Values estimated by a neural network for real and hypothetical materials (not first-principles results):

Formula, Symmetry, Functional, Remark, Result
La₂Co₄InGe₃, P4̄m2, ML-r2SCAN, -, density 7.8 g/cm³
amorphous Si₀.₆₅Y₀.₃₅OxNy (N/(N+O) = 0.43), -, ML-r²SCAN with HSE06's shift, a learned potential made the glass; this method failed a lab check, refractive index at 633 nm 1.92